According to ML-r²SCAN, crystalline Re in contact with HfSiO4 (remark: a learned potential made the glass) has a work per unit area to separate the interface without relaxation of 1.2 J/m2.
According to ML-r²SCAN, tetragonal Tl6CdB2H10F8 in No. 82 (remark: without LO-TO splitting) has a top zone-centre optical mode of 2692 1/cm.
At the ML-GGA-PBEsol level, tetragonal Hg2ZnS3 in No. 131 shows a shear modulus of 18 GPa.
At the ML-r²SCAN level, triclinic K3(TeO3)F3 in No. 2 shows an effective mass of electrons of 0.8 mₑ.
At the ML-HSE level, amorphous Sb48Si10S33Te9 (remark: a learned potential made the glass) shows an estimated band gap excluding tail states of 1.7 eV.
According to ML-r²SCAN+rVV10, Pm-3m RuAl(100) on R-3m PtCoO2(01-12) (remark: this method failed a lab check) has an interfacial work of separation of 3.6 J/m2.
At the ML-r²SCAN+rVV10 level, amorphous 60.7Al2O3-10.3Ta2O5-17.1TiO2-12SiO2 (mol%) (remark: a learned potential made the glass) shows an E_form of -3.2 eV per atom.
At the ML-r²SCAN+rVV10 level, monoclinic Cs4Li2SiAs2Te2 in No. 13 shows a shear modulus of 9 GPa.
At the ML-r²SCAN level, rhombohedral HfSn6O8 in No. 148 (temp. 300 K) shows a lattice contribution to thermal conductivity in the isotopically pure limit of 4 W m-1 K-1.
According to ML-r²SCAN, a trigonal Fe3Ga2Ge(01-11) slab in No. 164 has a workfunction of 4.4 eV.
At the ML-r²SCAN level, cubic NaBaAgSiO4 in No. 198 (temp. 300 K) shows a lattice contribution to thermal conductivity in the isotopically pure limit of 1.1 W m-1 K-1.
At the ML-r²SCAN level, orthorhombic V12Cr5TcMoIr5 in No. 65 shows a formation energy of -0.3 eV per atom.
At the ML-HSE level, tetragonal Ca4AsBr5 in No. 141 shows an estimated E_g of 2.8 eV.
According to an ML model of a dielectric-dependent hybrid with spin–orbit coupling, the β-Al0.75Ga1.25O3/β-AlGaO3 heterojunction on a (010) β-Ga2O3 substrate (remark: this method failed a lab check) has a conduction band offset of the second layer with respect to the first layer of 0.3 eV.
According to ML-r²SCAN with hybrid band edges, Hf0.8P0.2O1.8N0.2 on an InGaP2 substrate (remark: a learned potential made the glass; this method failed a lab check) has a CBO (insulator relative to the semiconductor) of 2.2 eV.
According to ML-r²SCAN with HSE06's shift, amorphous 53ZnO-34SiO2-13WO3 (mol%) (remark: a learned potential made the glass; this method failed a lab check) has an estimated optical band gap (Tauc) of 4.3 eV.